* monoclinic LiCd₂Al₅Te₁₀ (space group #5): ML-r2SCAN+rVV10 electron effective mass 0.36 m_e
* monoclinic Ag₂In₂Te₃Se (space group #5): ML-DFT-r2SCAN shear modulus 14.1 GPa
* monoclinic NpZrS₄ (space group #12): ML-r2SCAN+rVV10 electron effective mass 3.6 m_e
* cubic Ta (110)/tetragonal Ta₃B₂ (100): ML-r2SCAN+rVV10 (remark: this method failed a lab check) work of separation 5.23 J/m²
* tetragonal CaTh₃Sn₁₂ (space group #123): ML-DFT-r2SCAN shear modulus 25.2 GPa
* a-GeLaON (32.5 at.% Ge, 2.4 at.% La, 57.9 at.% O and 7.2 at.% N): an ML model of a learned potential density 3.73 g/cm³
* Mn (space group Im-3m), dilute Au solute: ML-DFT-r2SCAN heat of solution from its element -0.13 eV
* amorphous aluminum lead oxide (Al₀.₈₁Pb₀.₁₉O₁.₄₀₅): ML-r2SCAN+rVV10 (remark: a learned potential made the glass) density 4.45 g/cm³